Surrogate-model predictions

[estimated r2SCAN+rVV10] AlInAs2 (100) [zincblende (110)] on Ba3P4 (110): separation work = 0.75 J/m2
[estimated r2SCAN+rVV10] F-43m BeS(111)B on Fm-3m Li2S(111): separation work = 0.86 J/m2
[estimated r2SCAN+rVV10] Fm-3m Ag(110) on Im-3m Fe(100): separation work = 2.52 J/m2
[estimated r2SCAN+rVV10] Im-3m Fe(110) on Fd-3m YPt2(100): separation work = 3.38 J/m2
[estimated r2SCAN+rVV10] titanium diboride (10-11) on Ti2GaN (0001): separation work = 4.76 J/m2
[estimated r2SCAN+rVV10] Fm-3m Co(110) on Fm-3m Pt(110): separation work = 4.41 J/m2
[estimated r2SCAN+rVV10] indium antimonide (100) on magnesium antimonate (100): separation work = 0.77 J/m2
[estimated r2SCAN+rVV10] Fm-3m ErSb(100) on Im-3m Fe(100): separation work = 2.14 J/m2